Surrogate-model predictions

At the ML-r²SCAN+rVV10 level, tetragonal PbClF(001) deposited on chalcopyrite MgGeP2(001) shows a work of separation per unit area of 0.6 J/m².
At the ML-r²SCAN+rVV10 level, hexagonal NdGa2(0001) deposited on trigonal ZrS2(0001) (remark: this method failed a lab check: work of separation) shows a work of separation per unit area of 2 J/m².